## calcium fluoride (111)–cadmium(0001) interface
ML-r2SCAN+rVV10 results
remark: this method failed a lab check
ideal work of separation (W_sep): 0.32 J/m²

## calcium oxide (001)–tantalum(110) interface
ML-r2SCAN+rVV10 results
remark: this method failed a lab check
ideal work of separation (W_sep): 1.20 J/m²

## Ga(010) on NaTaO3(010) (orthorhombic perovskite structure)
ML-r2SCAN+rVV10 results
remark: this method failed a lab check
ideal work of separation (W_sep): 0.58 J/m²

## potassium chloride (001)–cadmium(0001) interface
ML-r2SCAN+rVV10 results
remark: this method failed a lab check
ideal work of separation (W_sep): 0.27 J/m²